Machine-learning estimates, not calculations

With ML-r2SCAN, we obtain for Ge diffusing interstitially in gallium antimonide (GaSb) (q = +2) a migration barrier of 0.99 eV.

Calculations on Co diffusing interstitially in cadmium telluride (CdTe) (q = +1) with ML-HSE06 yield a migration barrier of 0.44 eV.